Rough figures, taken from calculations and perturbed at random.

Our approximate hybrid DFT (HSE06) estimate of the migration barrier in all three dimensions for diffusion of the Ga_{Y}-v_{Y} complex in Y2O3 (Ia-3, bixbyite, q = -3) is about 2.29 eV.
Density functional theory with approximate r²SCAN+rVV10 with HSE06 band edges puts the band offset CBM(InSe) − CBM(BaS3) for an InSe(0001) [P6_3/mmc]/tetragonal BaS3(101) junction at about -1.88 eV.
Note on a tetragonal Bi2OS2(001)/cubic InAs(100) junction: band offset VBM(Bi2OS2) − VBM(InAs) with approximate r²SCAN+rVV10 with HSE06 band edges is about -1.1 eV.
Note on substitutional Be on the Ga or In site at the In0.5Ga0.5P/GaAs(001) heterointerface (areal density 1.56 × 10¹⁴ cm⁻²): ΔE_seg (In0.5Ga0.5P bulk → interface) with approximate DFT (r2SCAN) is -0.15 eV.
Going by approximate DFT (r2SCAN), the E_rel (lowest found at r = 4.5 Å, q = +1, zero at the nearest pair) for a Sn_{Ga}-B_{Ga} pair in wurtzite GaN (P6_3mc) should be about 0.13 eV.
The predicted energy of the highest-lying transition state in which the impurity atom moves for diffusion of the Nb_{Ir}-v_{Ir} complex in Ir (Fm-3m, fcc), using approximate DFT (r2SCAN), is 1.9 eV.
The table lists the approximate hybrid DFT (HSE06) metastable (-3/-2) CTL above the VBM for a Ge_{Si}-C_{N} pair in β-Si3N4 (remark: some electrons of C_N–Ge_Si(-3) may be the host's own) as 4.15 eV.
Estimated E_bind for neutral pair from neutral constituents (> 0 is attractive) for a P_{Te}-Al_{Zn} pair in ZnTe (F-43m) (approximate hybrid DFT (HSE06)): about 2.78 eV.
For substitutional Mg on the Al or Ga site at the Al0.5Ga0.5As/GaAs(001) heterointerface (areal density 1.56 × 10¹⁴ cm⁻²), we find the approximate hybrid DFT (HSE06) ΔE_seg (Al0.5Ga0.5As bulk → interface) to be -0.1 eV.
What does approximate DFT (r2SCAN) give for the E_mig along [0 1 0] of P migration by the interstitial mechanism in YF3 (Pnma, orthorhombic, charge +5) (remark: 1 of the search's elastic bands or relaxations gave no result, which could hide a lower path)? about 3.02 eV.
Turning to diffusion of the Zr_{Ge}-v_{Ge} complex in GeO2 (P4_2/mnm, rutile, q = -4), the approximate DFT (r2SCAN) E_mig along [1 1 0] amounts to about 3.39 eV.
Within approximate r²SCAN+rVV10 with HSE06 band edges, the band offset VBM(ZrS2) − VBM(HfSSe) for HfSSe on ZrS2 (remark: this method failed a lab check: barrier for holes) comes to about -0.74 eV.
For diffusion of the F_{N}-v_{N} complex in GaN (P6_3mc, wurtzite, q = +3) (remark: The guest and the vacancy have formal charges of one sign, so they may repel, and be kept together only by the definition), the energy of the highest-lying transition state in which the impurity atom moves at the approximate hybrid DFT (HSE06) level of theory is 3.60 eV.
We consider a solid solution of bismuth in cobalt at a temperature of 850 K, for which the approximate DFT (r2SCAN) grain boundary segregation free energy is -1.47 eV.
For a system consisting of a v_{P}-Se_{P} pair in zincblende InP, the approximate hybrid DFT (HSE06) metastable (+1/+2) CTL below the CBM is 0.9 eV.
The predicted E_bind for C_{Ga}[+1] + F_{i}[+1] -> (C_{Ga}–F_{i})[+2] (> 0 is attractive) for C on Ga's site next to interstitial F in wurtzite GaN (P63mc) (remark: C_Ga–F_i(+2) can rearrange into a lower defect; C_Ga–F_i can rearrange into a lower defect; F_i can rearrange into a lower defect), using approximate hybrid DFT (HSE06), is 1.12 eV.
Estimated electron SBH shift for substitutional P on Si site 2 (1 Ge and 3 Si neighbours) in plane 4 of the a-Ti0.50(Si,Ge)0.50/Si0.5Ge0.5 contact (wide sample 3) (approximate HSE06 (Ansatz, unrelaxed)): -0.39 eV.
Going by approximate r²SCAN+rVV10 with HSE06 band edges, the band offset VBM(HfS2) − VBM(Ga2S3) for a trigonal HfS2(0001)/monoclinic Ga2S3(010) junction should be about -1.15 eV.
